Rough figures, taken from calculations and perturbed at random

At the approximate HSE06 level, the Ga_Ge-N_O pair in rutile GeO2 [P42/mnm] (remark: Ga_Ge–N_O(+4) may not be converged; Ga_Ge–N_O(+3) has rearranged away from the named sites) shows a E(+4/+3) − E_VBM of 0.86 eV.